Estimates, from a fitted model

ML-estimated bandgap [eV]
AlTa$_3$O$_9$: 4.26
Ru$_{0.95}$Ir$_{0.05}$AsS: 1.09
Bi$_3$GeAg$_3$Se$_8$: 0.64
CsSn$_{0.83}$Ge$_{0.17}$Br$_3$: 1.86
TaLa$_3$O$_7$: 4.29
Bi$_{0.17}$Y$_{0.83}$VO$_4$: 3.18
ZnMg$_3$S$_4$: 4.49
Rb3K(MoO4)2: 4.76
GaAs$_{0.79}$P$_{0.21}$: 1.68
RuSi$_{0.58}$Ge$_{0.42}$: 0.22
Hg$_{0.41}$Cd$_{0.59}$Te: 0.54
PbTl2O4: 2.14
Li$_{3.6}$Ag$_{2.4}$NO$_5$Cl: 3.05
Al2SnS4: 2.68
KNaMnPO7: 1.76
Pr0.02La3.98Al5S13: 2.82